Estimates, from a fitted model

# ML-estimated refractive index; ML-estimated mean atomic volume [Å³]
GaP₃O₉ (gallium metaphosphate) (I4̄3d), 1.56 13.35
CsZrAlO4, 1.76 16.86
F₂H₁₂MgO₆, 1.42 8.24
CdCuS2O6, 1.76 13.44
NaFeH₂CO₅, 1.74 10.15
Ca5P3O12I, 1.71 13.70
Mg₃H₆S₄O₁₈, 1.53 10.38
Br2CsI, 1.84 39.3
CuFe₂Ce₂As₂O₁₁, 2.04 12.92
W₂Pr₂S₉, 2.95 22.6
TiNaK₂Cl₆, 1.64 25.9
N₂H₈SeCl₆, 1.76 15.01
Nb₂O₇Zr, 2.27 13.24
Co₂Rb₂Se₃O₁₂, 1.68 15.30
TiNaRb₂F₆, 1.43 15.64
Na₀.₄K₀.₆AlSi₃O₈, 1.52 13.65
Y₆Ba₅O₁₄ (Cmc2₁), 1.93 17.14
KNa(CN)2, 1.44 19.56
Li₃B₆BrO₁₀, 1.60 10.43
Cr₀.₁₅Mo₀.₈₅O₃ (P2₁/c), 2.34 13.58
ZnBrF, 1.76 19.86
Nb₄Rb₂Ba₄SO₁₈, 1.94 15.96
Al₂DyCsSiO₇, 1.69 14.53
Nd₄Si₂Se₃O₇, 2.27 16.29